Estimates from a network trained on simulations for materials that may not exist

When the (210) surface of LaCu9Si2 (I41/amd) is calculated with ML-r2SCAN meta-GGA, the vacuum work function is 4.06 eV.